Surrogate-model predictions

Formula, Functional, Remark, Result
orthorhombic PtSi (101) on top of cubic RbAu (110), ML-estimated r2SCAN+rVV10, this method failed a lab check: work of separation, interface separation energy 1.27 J/m^2
P-31c Ti3O(10-10) on R-3m MgCN2(01-12), ML-estimated r2SCAN+rVV10, this method failed a lab check: work of separation, interface separation energy 1.2 J/m^2
trigonal MgBr2 (0001) on top of tetragonal AgGaS2 (110), ML-estimated r2SCAN+rVV10, -, interface separation energy 0.17 J/m^2
Fm-3m LaSb(100) on Fd-3m Si(111), ML-estimated r2SCAN+rVV10, this method failed a lab check: work of separation, interface separation energy 1.71 J/m^2
Fd-3m MgSc2S4(100) on I4/mmm BaO2(001), ML-estimated r2SCAN+rVV10, -, interface separation energy 0.6 J/m^2
orthorhombic ScSi (010) on top of tetragonal TaRu (110), ML-estimated r2SCAN+rVV10, -, interface separation energy 3.18 J/m^2
hexagonal TaSi2 (10-10) on top of cubic ZrW2 (110), ML-estimated r2SCAN+rVV10, -, interface separation energy 5.3 J/m^2
Immm Sr2PdO3(001) on Fm-3m CaO(100), ML-estimated r2SCAN+rVV10, -, interface separation energy 1.1 J/m^2
Al3Sc(111) on YB-ended YB2(11−21) (aluminium diboride structure), ML-estimated r2SCAN+rVV10, "this method has passed no lab check, and failed one on pairs that react", work of interfacial separation per unit area 2.52 J/m^2
P4/nmm NdOBr(001) on I41/amd Mg2NF(100), ML-estimated r2SCAN+rVV10, -, interface separation energy 0.33 J/m^2
Fm-3m Pd(111) on P4/mbm RbAlF4(001), ML-estimated r2SCAN+rVV10, this method failed a lab check: work of separation, interface separation energy 0.18 J/m^2
monoclinic MoTe2 (001) on top of cubic NbO (100), ML-estimated r2SCAN+rVV10, -, interface separation energy 1.54 J/m^2
cubic LaH2 (110) on top of tetragonal NbRu (111), ML-estimated r2SCAN+rVV10, -, interface separation energy 2.67 J/m^2
Fm-3m Li2S(110) on Cmcm Sr2Ta2O7(010), ML-estimated r2SCAN+rVV10, -, interface separation energy 1.06 J/m^2
cubic MgCu2 (100) on top of cubic HfIr3 (100), ML-estimated r2SCAN+rVV10, -, interface separation energy 3.84 J/m^2
cubic VTc (100) on top of cubic LaMg2 (111), ML-estimated r2SCAN+rVV10, -, interface separation energy 3.26 J/m^2